ML-DFT-r2SCAN predicts that O₉P₃Sc [Cc] has a static εr of 6.2.
ML-HSE06+SOC gives the GaAs/In₀.₁₂₅Al₀.₈₇₅As₀.₅₆₂₅P₀.₄₃₇₅ heterojunction, strained to Ge (110) (remark: this method failed a lab check) a ΔEc (second layer relative to the first layer) of 0.0 eV.
ML-DFT-r2SCAN gives N in Pt at 600 K a ΔG_seg at grain boundaries of -0.4 eV.
ML-r²SCAN+rVV10 predicts that the (001) surface of CsGaTe2 [I4/mcm] has a specific surface energy of 0.3 J m⁻².
ML-DFT-HSE06 gives the (0001) face of BInO₃ [P6₃/mmc] (from the bulk band edges) an ionization potential of 8.0 eV.
ML-r²SCAN+rVV10 gives the NiAl(110)/1L-GaSe junction an unrelaxed W_sep of 0.3 J m⁻².
ML-r²SCAN with HSE06's shift predicts that a-Hf-Sc-Zr-O-N (cation ratio Hf:Sc:Zr = 72:19:9, N/(N+O) = 0.38) (remark: a learned potential made the glass; this method failed a lab check) has an estimated Tauc gap of 3.4 eV.
ML-DFT-PBEsol gives BaGaSn [P6₃/mmc] a ΔEf of -0.6 eV/atom.
ML-r²SCAN with HSE06 band edges gives the ZnTe(110)/PdZn interface (remark: this method failed a lab check) an n-type Schottky barrier height of 1.1 eV.
ML-DFT-r2SCAN gives C₅Cr₂Mn₂V₃ [R3̄m] an estimated bandgap of 0.0 eV.
ML-r²SCAN+rVV10 gives the Cu(001)/ZnWO₄(010) interface (remark: this method failed a lab check) a reversible work per unit area to separate the interface into two free surfaces of 0.9 J m⁻².
ML-DFT-r2SCAN gives ScHf3O6 [Cmm2] a ΔEf of -3.5 eV/atom.
ML-r²SCAN+U+rVV10 and HSE06 gives K3Cr2Cl9 [P63/mmc] an optical dielectric constant of 2.9.
ML-r²SCAN+rVV10 gives a-SnInWGaOx (Sn:In:W:Ga = 38:36:14:12) (remark: a learned potential made the glass) a formation energy E_f of -1.9 eV/atom.
ML-PBEsol+U gives O₇Ti₂Tm₂ [P1̄] a static εr of 19.
ML-r²SCAN with HSE06 band edges predicts that the H-terminated diamond(110)/TaNi₃ interface (remark: this method failed a lab check) has an n-type Schottky barrier height of 4.9 eV.
ML-r²SCAN+rVV10 gives Fm-3m Pt(111) on P21/m ZrS3(001) (remark: this method failed a lab check) a work per unit area to separate the interface into two free surfaces of 1.3 J m⁻².
an ML model of the study of a defect (r²SCAN, against HSE06's band edges) gives N on Se's site in Zn8Se7S [F-43m] (remark: further charges may be stable) an energy of formation of the defect with the Fermi energy at the gap centre, in the growth limit that favours it of 1.6 eV.
ML-revTPSS gives AuY₂Zn [P4/mmm] an estimated bandgap of 0.0 eV.
ML-DFT-HSE06 gives Bi₂Co₂Ge₂O₇ [P1] an estimated bandgap of 2.0 eV.
an ML model of the study of a defect (r²SCAN, against HSE06's band edges) predicts that Na at an interstitial site (Naᵢ) in GaIn₃O₆ [Ia3̄] (remark: further charges may be stable) has an energy of formation of the defect with the Fermi energy at the gap centre, in the growth limit that favours it of 0.9 eV.
ML-r²SCAN+rVV10 with HSE06 band edges predicts that tetragonal MgF₂(110) on top of hexagonal GdInO₃(101̄0) (remark: 4f levels left out) has a ΔEv (film relative to the substrate) of -3.5 eV.
ML-DFT-r2SCAN gives a crystalline Mo₃ZrN₄/a-Al₂O₃ stack (remark: a learned potential made the glass; this method failed a lab check) an eWF of 3.4 eV.
ML-DFT-r2SCAN predicts that a dilute solid solution of copper in fcc Mg has an enthalpy of solution from the pure element of 0.3 eV.
ML-r²SCAN+rVV10 with HSE06 band edges predicts that trigonal BaMg₂As₂(0001) on top of cubic SrN₂O₆(110) has a ΔEv (film relative to the substrate) of 5.0 eV.
ML-r²SCAN+rVV10 with HSE06 band edges gives Pb(111) on BaWO4(101) (scheelite structure) an n-type Schottky barrier height of 2.7 eV.
ML-r²SCAN+U gives a neutral Sn vacancy (VSn) in O₆RhSnSr₃ [R3̄c] (Sn-rich limit) an E_form of 2.6 eV.
ML-HSE06+SOC gives the In₀.₅₆₂₅Ga₀.₄₃₇₅As₀.₁₈₇₅P₀.₈₁₂₅/InAs₁₋ₓPₓ (x = 0.875) heterojunction, strained to GaAs (001) (remark: this method failed a lab check) a ΔEv (first layer relative to the second layer) of -0.1 eV.
ML-r²SCAN+rVV10 predicts that a-TeBiSiHfOx (Te:Bi:Si:Hf = 67:26:4:3) (remark: a learned potential made the glass) has a tensile modulus of 44 GPa.
ML-DFT-r2SCAN gives the (010) surface of ZrRhCu [Imma] a specific surface energy of 2.0 J m⁻².
ML-r²SCAN+rVV10 with HSE06 band edges gives substitutional Se on the Cl site (SeCl) in Cl₂O₂W [Pmc2₁] (remark: further charges may be stable) an E(0/+) - E_VBM of 2.1 eV.
ML-DFT-r2SCAN gives GeO₆TeTi [P1̄] a bulk modulus B of 93 GPa.